{"formula": "AgZnGaTe3", "sg": "Cm, monoclinic", "case": "substitutional N impurity at the Te site (N_Te)", "xc": "ML-r2SCAN+rVV10 with HSE06 band edges", "remark": "further charges may be stable", "transition level above valence band (0/-1) [eV]": 0.03}